Estimates for ideal, clean interfaces

Formula & Method & Remark & Work of separation [J/m²] \\
\hline
I41/amd Sn(110) on Fm-3m SrCl2(111) & ML-estimated r²SCAN+rVV10 & this method failed a lab check: work of separation & 0.28 \\
P63mc GaN(11-20) on P41212 MgAs4(100) & ML-estimated r²SCAN+rVV10 & - & 0.7 \\
P63/mmc BaNiO3(11-20) on Fm-3m RbCl(100) & ML-estimated r²SCAN+rVV10 & - & 0.65 \\
Cu3Au-type HfIr₃(100)/anti-ThCr2Si2-type Gd₂BiO₂(001) & ML-estimated r²SCAN+rVV10 & - & 4.17 \\
Fm-3m DyH2(111) on Imma BaAg2(112) & ML-estimated r²SCAN+rVV10 & - & 1.13 \\
tetragonal Ti₅Si₄(100)/hexagonal Hf₂S(0001) & ML-estimated r²SCAN+rVV10 & - & 3.77 \\
CsCl-type HoRh(111)/hexagonal LaCu₂(101̄1) & ML-estimated r²SCAN+rVV10 & - & 2.88 \\
P6/mmm TaB2(10-11) on C2/m Ga4GeO8(001) & ML-estimated r²SCAN+rVV10 & this method failed a lab check: work of separation & 1.64 \\